Rough figures, taken from calculations and perturbed at random

Calculations on substitutional Al on the Si site in the first coordination shell of F occupying one O site in zircon, ZrSiO4 with approximate HSE06 (remark: the host may rearrange around F_O(-1)) yield a binding energy at E_F = the host's own trapped electron's level of -0.3 eV. Calculations on the nearest-neighbour configuration of one Fe atom in place of a host Ga atom and Ca at a site normally held by Ga in β-Ga2O3 with approximate HSE06 yield a ε(0/-1) − E_V of 0.9 eV. Calculations on the +1 state of Ru in interstitial configuration in SnO (tetragonal, unpaired electrons: 1) with approximate r2SCAN (remark: The search reached its limit of time before it had tried every likely hop, so a lower path is likelier than usual) yield a migration barrier (within the (0 0 1) plane) of 0.88 eV. With approximate HSE06, we obtain for As at a site normally held by Si directly beside a single Se atom replacing Si in silicon a +1/0 level relative to the VBM of 0.82 eV. With approximate HSE06, we obtain for Mg in place of one Sn atom in tetragonal rutile SnO2 (remark: the host may rearrange around Mg_Sn(+1)) a transition level above valence band (+1/0) of -0.06 eV. Calculations on Cl on O's site next to a vacancy of Zr in monoclinic ZrO2 in P21/c with approximate HSE06 (remark: Cl_O–v_Zr can rearrange into a lower defect; the host may rearrange around v_Zr(-2); v_Zr can rearrange into a lower defect) yield a binding energy (positive if they attract) (Cl_O(+1) + v_Zr(-2) → Cl_O–v_Zr(-1)) of 3.23 eV. With approximate HSE06, we obtain for the V_Si-F_i pair in 4H-SiC (remark: v_Si–F_i can rearrange into a lower defect; v_Si can rearrange into a lower defect) a binding energy (positive if they attract) (v_Si(-2) + F_i(-1) → v_Si–F_i(-3)) of 1.65 eV. With approximate HSE06, we obtain for B on Ga's site next to interstitial F in wurtzite GaN (remark: B_Ga–F_i(+1) can rearrange into a lower defect; B_Ga–F_i can rearrange into a lower defect; the host may rearrange around B_Ga–F_i(+1)) a +1/0 ionization level above the VBM of 1 eV. With approximate HSE06, we obtain for Si replacing an Al atom paired with Te at an As site in zinc-blende AlAs a complex binding energy with E_F at the conduction band's bottom of 1.09 eV. With approximate HSE06, we obtain for one C atom in place of a host O atom with C occupying one O site as its nearest neighbour in bixbyite In2O3 in Ia-3 (remark: C_O–C_O(+6) may not be converged; a level of C_O–C_O may be missing) a thermodynamic charge transition level (+6/+4) from the valence band of -0.23 eV. Calculations on N in place of one O atom beside Ca replacing a Hf atom in monoclinic HfO2 in P21/c with approximate HSE06 yield a position of the +3/+2 level above the VBM of 0.81 eV. With approximate r2SCAN, we obtain for Au_Nb + V_Nb complex in Nb (bcc) a rate-limiting migration barrier (in all three dimensions) of 0.77 eV. With approximate HSE06, we obtain for Mg at a Si site paired with Mg substituting for Si in low quartz (SiO2) (remark: Mg_Si–Mg_Si(-3) may not be converged; Mg_Si–Mg_Si can rearrange into a lower defect) a fixed-charge binding energy for Mg_Si(-2) + Mg_Si(-1) → Mg_Si–Mg_Si(-3) of -0.87 eV. Calculations on the +2 state of mobile interstitial Cr in β-Si3N4 (unpaired electrons: 4) with approximate HSE06 yield a migration energy (along [0 0 1]) of 0.77 eV. Calculations on Zn atom at an interstitial site [+2] in Sc2O3 in Ia-3 (bixbyite) with approximate r2SCAN yield a migration barrier (in all three dimensions) of 1 eV. Calculations on substitutional Be on the C site paired with the H interstitial at nearest-neighbour distance in diamond with approximate HSE06 (remark: at or just beyond a band edge in HSE06) yield a transition level above valence band (+1/0) of 0.31 eV.